These calculated values have been blurred a little, so none is exact

crystal; symmetry; system; theory; remark; result
wurtzite GaN; P63mc; In-on-Ga substitution directly beside the Fe-on-Ga substitution; approximate HSE06; -; binding energy (positive if they attract) (Fe_Ga(0) + In_Ga(0) → Fe_Ga–In_Ga(0)) 0.35 eV
wurtzite AlN; -; nearest-neighbour configuration of a single Be atom replacing Al and the Li-on-Al substitution; approximate HSE06; -; binding energy (positive if they attract) (Be_Al(-1) + Li_Al(-1) → Be_Al–Li_Al(-2)) -0.19 eV
Al2O3; -; P interstitial carrying total charge +5, corundum; approximate r2SCAN; r2SCAN's barrier changed by +0.91 eV from the smaller supercell to the larger, so it may not be converged in the cell's size; kinetic barrier to long-range diffusion (in all three dimensions) 3.83 eV
4H-SiC; -; V_C defect immediately neighbouring S at a site normally held by C; approximate HSE06; S_C–v_C(+4) may not be converged; binding energy (positive if they attract) (S_C(+2) + v_C(+2) → S_C–v_C(+4)) -1.63 eV
monoclinic HfO2; -; extra Cu atom between lattice sites and C occupying one O site side by side; approximate HSE06; a level of C_O–Cu_i may be missing; defect-pair binding energy for C_O(-2) + Cu_i(+1) → C_O–Cu_i(-1) 1.84 eV
c-BN; -; 1NN complex of an empty B lattice site with substitutional Si on the B site; approximate HSE06; v_B(-3) may not be converged; energy lowering upon pairing, Si_B(+1) + v_B(-3) → Si_B–v_B(-2) 2.74 eV
β-Ga2O3; -; nearest-neighbour configuration of a single O vacancy and Ca occupying one Ga site; approximate HSE06; -; complex binding energy for total charge +2 0.63 eV
c-Si; -; 1NN complex of a single Al atom replacing Si with a single O interstitial; approximate HSE06; -; complex binding energy, Al_Si(-1) + O_i(0) + 2 h⁺ → Al_Si–O_i(+1) 0.6 eV
InGaZnO4; P2/m; one Al atom in place of a host Ga atom immediately neighbouring substitutional N on the O site, an ordered alloy; approximate HSE06; -; ε(+2/0) referenced to the valence band edge 1.2 eV
β-Si3N4; -; C on Si's site next to interstitial O; approximate HSE06; "C_Si–O_i(-4) can rearrange into a lower defect; some electrons of C_Si–O_i(-4) may be the host's own; C_Si–O_i(-4) may not be converged; C_Si–O_i can rearrange into a lower defect; the host may rearrange around O_i(-2)"; stabilization energy of the pair in C_Si(-2) + O_i(-2) → C_Si–O_i(-4) -0.99 eV